Learned estimates of DFT results for real and hypothetical materials (not calculations)

(01-11) Ga2BaH2 surface (space group P-3m1, no. 164) by ML-r2SCAN meta-GGA => E_surf 0.71 J/m²
MoPt2Si3 on GaSb(110) by ML-r²SCAN with HSE06 band edges (remark: this method failed a lab check) => Schottky barrier to the conduction band 0.39 eV